Surrogate-model predictions

* zinc-blende AlAs (space group F-43m), Ga_Al-N_As pair: ML-HSE06 charge-neutral pair binding energy 0.06 eV
* rutile GeO2, Li on Ge's site next to a vacancy of O: ML-predicted HSE06 binding energy (positive if they attract) (Li_Ge(-1) + v_O(+2) → Li_Ge–v_O(+1)) 2.09 eV
* w-AlN, Ti-on-Al substitution directly beside the In_Al substitutional defect: ML-predicted HSE06 binding energy of the pair in charge state +1 0.02 eV
* ceria (CeO2) (space group Fm-3m), vacancy left by a missing O atom and Si at a site normally held by Ce on neighbouring sites: ML-HSE06 binding energy with pair and constituents neutral 0.44 eV
* quartz (SiO2) (space group P3221), first-neighbour pair formed by the Sr_Si substitutional defect and F at an interstitial site: ML-HSE06 association energy for Sr_Si(0) + F_i(-1) → Sr_Si–F_i(-1) 2.01 eV
* 4H-SiC, first-neighbour pair formed by Sb at a site normally held by C and the Ti_Si substitutional defect: ML-predicted HSE06 charge-conserving binding energy for Sb_C(+2) + Ti_Si(0) → Sb_C–Ti_Si(+2) 0.74 eV
* ZB GaAs, complex of Hf replacing a Ga atom and Ta substituting for Ga: surrogate HSE06 binding energy (positive if they attract) (Fermi level at mid-gap) -0.1 eV
* In0.5Ga0.5As, with In and Ga in alternate (001) planes (the real alloy is mostly random), nearest-neighbor pair of a Ni_i interstitial and interstitial nitrogen: ML-HSE06 binding energy (positive if they attract) (Fermi level at mid-gap) 0.65 eV
* wurtzite GaN (space group P63mc), Fe on Ga's site next to Si on N's site: ML-predicted HSE06 energy gain upon Fe_Ga(0) + Si_N(0) → Fe_Ga–Si_N(0) 0.96 eV
* diamond cubic Si (space group Fd-3m), interstitial H immediately neighbouring Cr on the Si sublattice: surrogate HSE06 energy gain upon Cr_Si(0) + H_i(-1) → Cr_Si–H_i(-1) 0.86 eV
* monoclinic HfO2 (space group P21/c), substitutional Li on the Hf sublattice paired with a Ni interstitial: ML-predicted HSE06 energy released by the reaction Li_Hf(0) + Ni_i(+2) → Li_Hf–Ni_i(+2) 2.27 eV
* wurtzite ZnO, H_i-Na_i pair: ML-estimated HSE06 binding energy in the neutral charge state -0.31 eV
* zircon, ZrSiO4, Te-on-O substitution directly beside Zn on the Si sublattice: surrogate HSE06 neutral binding energy 3.53 eV
* zinc-blende InP (space group F-43m), O_P-Ti_In pair: ML-HSE06 stabilization energy of the pair in O_P(+1) + Ti_In(+1) → O_P–Ti_In(+2) -0.05 eV
* Si2N2O (space group Cmc21), Fe atom occupying a Si site next to interstitial C: surrogate HSE06 binding energy at E_F = the conduction band's bottom -1.55 eV
* diamond-cubic Ge, first-neighbour pair formed by the C_i defect and the Ga-on-Ge substitution: ML-predicted HSE06 binding energy for E_F pinned at the conduction band's bottom 0.31 eV